A fitted model's guesses.

a-Ga12Ge20As18Te38Se12
functional: ML-r²SCAN+D3
remark: a learned potential made the glass
predicted E_g (without band tails): 1.16 eV

a-Ge52Si14Sb5Te16S13
functional: ML-hybrid DFT (HSE06)
remark: a learned potential made the glass
predicted E_g (without band tails): 1.50 eV

a-Si0.81Al0.19O0.953N0.635
functional: ML-hybrid DFT (HSE06)
remark: a learned potential made the glass
predicted energy gap including band tails: 4.65 eV

a-Ga17Ge11Sb11Te49Se12
functional: ML-hybrid DFT (HSE06)
remark: a learned potential made the glass
predicted E_g (without band tails): 1.51 eV

a-(Ga2O3)0.446(La2O3)0.207(MgO)0.215(TiO2)0.132
functional: ML-hybrid DFT (HSE06)
remark: a learned potential made the glass
predicted energy gap including band tails: 4.66 eV

a-Mg0.53Te0.47O0.766N0.469
functional: ML-hybrid DFT (HSE06)
remark: a learned potential made the glass
predicted energy gap including band tails: 2.89 eV

amorphous Si21Se79
functional: ML-r²SCAN+D3
remark: a learned potential made the glass
predicted E_g (without band tails): 1.97 eV

a-Si0.82Y0.18O1.015N0.596
functional: ML-DFT (r2SCAN)
remark: a learned potential made the glass
predicted energy gap including band tails: 3.56 eV

a-Si13Te4S83
functional: ML-r²SCAN+D3
remark: a learned potential made the glass
predicted E_g (without band tails): 2.27 eV

amorphous Al oxynitride with 12% N
functional: ML-DFT (r2SCAN)
remark: a learned potential made the glass
predicted energy gap including band tails: 3.40 eV

a-Ta0.95Ti0.05O1.709N0.511
functional: ML-DFT (r2SCAN)
remark: a learned potential made the glass
predicted energy gap including band tails: 2.61 eV

a-(Ta2O5)0.236(SiO2)0.425(Y2O3)0.205(Al2O3)0.134
functional: ML-DFT (r2SCAN)
remark: a learned potential made the glass
predicted energy gap including band tails: 4.05 eV